Machine-learning estimates, not calculations

## ZrO2 (P42/nmc), migration of interstitial Sb, tetragonal, charge +1
estimated r2SCAN results
diffusion barrier: 1.27 eV

## SiC, Hf_C-V_C pair in the +1 charge state, 4H
ML-HSE06 results
migration energy: 4.62 eV